bilayer Nb2Te was studied in ML-r2SCAN+rVV10 (remark: this method failed a lab check), where its interlayer separation energy equals 0.52 J/m².

bilayer Pd3Sn2Te2 was studied in ML-r2SCAN+rVV10 (remark: this method failed a lab check), where its interlayer separation energy equals 0.57 J/m².